About these data: all values are estimated by a machine-learned model of the named method and are neither calculated nor measured. Some random noise has been added.

In ML-estimated r²SCAN, the solute segregation energy (energy with the dopant at its preferred interface site less that with it in the semiconductor) associated with Ta at an interstitial site placed at the CuTe (relaxed from COD 1526237)-on-Si (110) interface (remark: an idealized interface) is -2.9 eV.
ML-estimated r²SCAN predicts the interface segregation energy (referenced to the dopant inside the semiconductor, negative if the best interface site attracts it) for Be substituting for Si at the interface between Ti and Si (001) (remark: an idealized interface) to be -2.2 eV.
We consider Li at an interstitial site sitting between the Mo₃P film and the Si (111) surface (remark: an idealized interface), for which the ML-estimated r²SCAN segregation energy (minimum dopant energy over interface sites minus its energy within the semiconductor) is -0.5 eV.
Estimated segregation energy (minimum dopant energy over interface sites minus its energy within the semiconductor) for a substitutional As atom at the plane of contact between a-La₂O₃ and Si (001) (remark: an idealized interface; a learned potential made the glass) (ML-estimated r²SCAN): -0.16 eV.
The ML-estimated r²SCAN functional places the energy of segregation (dopant at the optimal interface site minus dopant in the semiconductor) for an extra Li atom between lattice sites where a-TiZrO₄ meets Ge (001) (remark: an idealized interface; a learned potential made the glass) at -2.2 eV.
The ML-estimated r²SCAN functional places the interface segregation energy (lowest-energy interface site minus semiconductor bulk site) for substitutional N on the Si site at the a-Hf₀.₆Mg₀.₄O₁.₆/Si (001) interface (remark: an idealized interface; a learned potential made the glass) at -1.52 eV.
